Rough figures, taken from calculations and perturbed at random.

Here the Ec − ε(2−/1−) for the (C_Al + V_Al) complex in alpha-aluminum(III) oxide is given by approximate HSE06 as about 6.3 eV.
Using approximate HSE06, we find that the Ec − ε(2−/0) for the (Zr_Hf + O_i) complex in m-hafnium(IV) oxide is about 2.82 eV.
The approximate HSE06 data give the Ec − ε(1−/0) for the (Ca_Al + Y_Al) complex in w-aluminium nitride as 4.38 eV.
Q: What is the approximate HSE06 Ec − ε(0/1+) for the Y_Hf defect in ordered Hf0.5Zr0.5O2 (#7, compositionally ordered alloy) (remark: the host may rearrange around Y_Hf(+1))? A: about 5.28 eV.
In this work, the Ec − ε(1+/2+) for Cl on O's site next to a vacancy of O in α-Al2O3 (R-3c) at the approximate HSE06 level is about 4.87 eV.
Approximate HSE06 Ec − ε(0/1+) for the (Be_C + H_i) complex in carbon (#227) (remark: at or just beyond a band edge in HSE06): 5.45 eV.
If approximate HSE06 is used for F on O's site next to Si on Hf's site in monoclinic HfO2 (P21/c), the resulting Ec − ε(1−/0) is 0.90 eV.
